Machine-learning estimates, not calculations

[ML-estimated r²SCAN+rVV10] Fd-3m MgCu2(111) on P6422 TaSi2(0001): work of separation = 4.21 J/m²
[ML-estimated r²SCAN+rVV10] P63/mmc V2AlC(0001) on P63mc CdBr2(0001) [4H polytype] (remark: this method failed a lab check: work of separation): work of separation = 1.28 J/m²
[ML-estimated r²SCAN+rVV10] P6/mmm NbB2(0001) on R-3m PtCoO2(0001): work of separation = 7.03 J/m²
[ML-estimated r²SCAN+rVV10] NiMnSb (100) deposited on KCl (100) (remark: this method failed a lab check: work of separation): work of separation = 0.46 J/m²